Surrogate-model predictions

cubic SnTe(110) covered by orthorhombic AuSn4(010) by ML-estimated r2SCAN+rVV10 (remark: this method failed a lab check: work of separation) => work of separation 0.6 J/m2
A15 Nb3Au(110) covered by rhombohedral Ti5Al2C3(0001) by ML-estimated r2SCAN+rVV10 => work of separation 4.1 J/m2
orthorhombic PdSe2(001) covered by cubic SrTiO3(110) by ML-estimated r2SCAN+rVV10 => work of separation 0.5 J/m2
cubic Nb3Sn(100) covered by tetragonal TiAl3(001) by ML-estimated r2SCAN+rVV10 => work of separation 3.6 J/m2
hexagonal C(0001) covered by CsCl-type NdZn(100) by ML-estimated r2SCAN+rVV10 => work of separation 0.8 J/m2
trigonal Ni2In3(01-11) covered by cubic BaNbO3(100) by ML-estimated r2SCAN+rVV10 => work of separation 1.3 J/m2
Al3Sc(111)–ScPO4(100) interface by ML-estimated r2SCAN+rVV10 (remark: this method failed a lab check: a work of adhesion's change between two substrates) => work of separation 0.7 J/m2
Cr(110)–LiGaO2(010) interface by ML-estimated r2SCAN+rVV10 (remark: this method failed a lab check: a work of adhesion's change between two substrates) => work of separation 2.2 J/m2
cubic La2Hf2O7(110) covered by orthorhombic ZrGe2(010) by ML-estimated r2SCAN+rVV10 (remark: this method failed a lab check: work of separation) => work of separation 1.4 J/m2
cubic MgAu(111) covered by cubic MgPd(110) by ML-estimated r2SCAN+rVV10 => work of separation 2.1 J/m2
rhombohedral Sr3P2O8(01-12) covered by D03 LaMg3(110) by ML-estimated r2SCAN+rVV10 (remark: this method failed a lab check: work of separation) => work of separation 1.1 J/m2
cubic TiNiSn(100) covered by cubic Rb2Te(110) by ML-estimated r2SCAN+rVV10 => work of separation 0.9 J/m2
rhombohedral LaCuO2(01-12) covered by bcc W(110) by ML-estimated r2SCAN+rVV10 (remark: this method failed a lab check: work of separation) => work of separation 1.9 J/m2
R3m MoS2(0001) on P63/mmc GaS(0001) by ML-estimated r2SCAN+rVV10 => work of separation 0.3 J/m2
rhombohedral Bi(01-12) covered by cubic Ir(111) by ML-estimated r2SCAN+rVV10 => work of separation 2.7 J/m2
rock-salt PaN(100) covered by orthorhombic VB(010) by ML-estimated r2SCAN+rVV10 => work of separation 3 J/m2
C15 NdPt2(111) covered by fcc Ni(111) by ML-estimated r2SCAN+rVV10 => work of separation 3.5 J/m2
Fddd TiGe2(001) on P213 CoSi(110) by ML-estimated r2SCAN+rVV10 => work of separation 2.5 J/m2
cubic YIr2(110) covered by orthorhombic Ir2Si(010) by ML-estimated r2SCAN+rVV10 => work of separation 4.7 J/m2
Im-3m W(110) on Pm-3m LaSn3(110) by ML-estimated r2SCAN+rVV10 => work of separation 2.8 J/m2
rhombohedral Pt2Te3(0001) covered by bcc Na(111) by ML-estimated r2SCAN+rVV10 => work of separation 0.8 J/m2
cubic CdSe(110) covered by rhombohedral CaSnF6(01-12) by ML-estimated r2SCAN+rVV10 => work of separation 0.5 J/m2
cubic GaAs(100) covered by fluorite-type HgF2(100) by ML-estimated r2SCAN+rVV10 => work of separation 2.2 J/m2
NiAl(110) on IrO2(101) (rutile structure) by ML-estimated r2SCAN+rVV10 (remark: this method has passed no lab check, and failed one on pairs that react) => work of separation 3.4 J/m2